Estimates, from a fitted model

Product: Li9Al3InP7
ML-estimated elastic constant C11: 126 GPa